Machine-learning estimates (not first-principles results).

## B31Co28Zr41 glass
ML-DFT-r2SCAN results
remark: a learned potential made the glass
formation energy: -0.30 eV/atom

## WO3-La2O3 glass (25 mol% La2O3, balance WO3)
ML-r2SCAN+rVV10 results
remark: a learned potential made the glass
formation energy: -2.83 eV/atom

## amorphous Zr36Co37B10P17
ML-DFT-r2SCAN results
remark: a learned potential made the glass
formation energy: -0.55 eV/atom

## HfO2-ZrO2-Al2O3 glass (36.6 mol% ZrO2 and 4.7 mol% Al2O3, balance HfO2)
ML-r2SCAN+rVV10 results
remark: a learned potential made the glass
formation energy: -3.66 eV/atom